rhombohedral Ga1 Hf4 Se8 (No. 166) by ML-r2SCAN → bulk modulus 28 GPa
cubic Na3 O3 Sb1 (No. 217), tin substituting for antimony by ML-HSE06 (remark: further charges may be stable) → transition level above valence band (0/-1) 1.9 eV